Surrogate-model predictions

Calculations on the interface between Ce (001) and Sr-ended SrVO₃ (001) with ML-predicted r2SCAN+rVV10 (remark: this method has passed no lab check, and failed one on pairs that react) yield a work of separation of 1.68 J/m².
With ML-predicted r2SCAN+rVV10, we obtain for hexagonal Pd₂Ge (101̄0) grown on orthorhombic Ag₂GeO₃ (001) (remark: this method failed a lab check: work of separation) a work of separation of 2.11 J/m².
With ML-predicted r2SCAN+rVV10, we obtain for tetragonal TaAs (001) grown on trigonal BaMg₂Bi₂ (101̄1) (remark: this method failed a lab check: work of separation) a work of separation of 1.63 J/m².
With ML-predicted r2SCAN+rVV10, we obtain for trigonal Ni₂In₃ (0001) grown on chalcopyrite-type CuPN₂ (100) (remark: this method failed a lab check: work of separation) a work of separation of 2.82 J/m².
Calculations on bcc V (111) grown on cubic Rb₂SnCl₆ (111) with ML-predicted r2SCAN+rVV10 (remark: this method failed a lab check: work of separation) yield a work of separation of 2.09 J/m².
Calculations on hexagonal Pd₂Si (101̄0) grown on bcc Cr (111) with ML-predicted r2SCAN+rVV10 yield a work of separation of 3.78 J/m².
With ML-predicted r2SCAN+rVV10, we obtain for Pm-3m CsPbF3(100) on Pm-3m Ca3SnO(100) a work of separation of 0.76 J/m².
With ML-predicted r2SCAN+rVV10, we obtain for orthorhombic AuSn₄ (010) grown on tetragonal Ba₂SnO₄ (001) (remark: this method failed a lab check: work of separation) a work of separation of 0.59 J/m².
With ML-predicted r2SCAN+rVV10, we obtain for Fm-3m MgSe(100) on R-3m NaHoS2(10-14) a work of separation of 1 J/m².
With ML-predicted r2SCAN+rVV10, we obtain for β-BaCu₄S₃ (010) grown on cubic CeO₂ (111) a work of separation of 0.62 J/m².
With ML-predicted r2SCAN+rVV10, we obtain for TiO₂ (100) [P4₂/mnm] grown on orthorhombic GeS (100) a work of separation of 0.36 J/m².
With ML-predicted r2SCAN+rVV10, we obtain for hexagonal C (0001) grown on β-TeO₃ (0001) (remark: this method failed a lab check: work of separation) a work of separation of 0.38 J/m².
Calculations on rhombohedral RbErO₂ (0001) grown on cubic CaF₂ (111) with ML-predicted r2SCAN+rVV10 yield a work of separation of 0.17 J/m².
Calculations on rhombohedral Ni₃S₂ (101̄1) grown on B2 TbMg (110) with ML-predicted r2SCAN+rVV10 yield a work of separation of 2.66 J/m².
Calculations on bcc Mo (111) grown on cubic ZrMo₂ (100) with ML-predicted r2SCAN+rVV10 yield a work of separation of 4.68 J/m².
Calculations on trigonal TiSe₂ (0001) grown on cubic LaRu₂ (111) with ML-predicted r2SCAN+rVV10 yield a work of separation of 1.89 J/m².
With ML-predicted r2SCAN+rVV10, we obtain for Fm-3m PtIn2(111) on I4122 CdAs2(100) (remark: this method failed a lab check: work of separation) a work of separation of 1.26 J/m².
Calculations on cubic TiN (100) grown on cubic ThN (100) with ML-predicted r2SCAN+rVV10 yield a work of separation of 1.44 J/m².
Calculations on cubic RuAl (110) grown on tetragonal Ba₂ZrO₄ (001) with ML-predicted r2SCAN+rVV10 (remark: this method failed a lab check: work of separation) yield a work of separation of 1.08 J/m².
Calculations on fcc Cu (111) grown on cubic SrS (100) with ML-predicted r2SCAN+rVV10 (remark: this method failed a lab check: work of separation) yield a work of separation of 0.87 J/m².
With ML-predicted r2SCAN+rVV10, we obtain for cubic LiI (100) grown on hexagonal LaSeF (0001) a work of separation of 0.62 J/m².
Calculations on Fm-3m Co2MnGa(100) on Fm-3m Na2O(110) with ML-predicted r2SCAN+rVV10 (remark: this method failed a lab check: work of separation) yield a work of separation of 1.9 J/m².
With ML-predicted r2SCAN+rVV10, we obtain for L12 HfIr₃ (100) grown on L21 Co₂FeAl (100) a work of separation of 6.43 J/m².
Calculations on hexagonal Ti (0001) grown on hexagonal TlInS₂ (0001) with ML-predicted r2SCAN+rVV10 (remark: this method failed a lab check: work of separation) yield a work of separation of 0.95 J/m².
With ML-predicted r2SCAN+rVV10, we obtain for C15 LuIr₂ (100) grown on cubic BaZrO₃ (100) (remark: this method failed a lab check: work of separation) a work of separation of 2.02 J/m².
Calculations on tetragonal WSi₂ (001) grown on tetragonal TaTe₄ (100) with ML-predicted r2SCAN+rVV10 yield a work of separation of 0.89 J/m².
Calculations on hexagonal TaB₂ (101̄2) grown on trigonal Ta₂C (101̄0) with ML-predicted r2SCAN+rVV10 yield a work of separation of 5.56 J/m².
Calculations on tetragonal MnIr (110) grown on cubic MgAu (100) with ML-predicted r2SCAN+rVV10 yield a work of separation of 3.03 J/m².
With ML-predicted r2SCAN+rVV10, we obtain for CsCl-type NdZn (110) grown on orthorhombic BaCeO₃ (001) (remark: this method failed a lab check: work of separation) a work of separation of 1.93 J/m².
With ML-predicted r2SCAN+rVV10, we obtain for cubic YNiBi (110) grown on tetragonal HfO₂ (101) a work of separation of 1.42 J/m².
With ML-predicted r2SCAN+rVV10, we obtain for TiSi₂ (010) [Cmcm] grown on cubic Co₂MnGa (100) a work of separation of 4.49 J/m².
Calculations on rhombohedral CaCN₂ (011̄2) grown on cubic MgSe (100) with ML-predicted r2SCAN+rVV10 yield a work of separation of 0.54 J/m².